Estimated by a model fitted to DFT

Calculations on Ta-terminated tungsten carbide-type TaN (10−12) with an Al (001) overlayer with ML-estimated r²SCAN+rVV10 (remark: this method has passed no lab check, and failed one on pairs that react) yield an interfacial cleavage energy of 3.35 J/m2.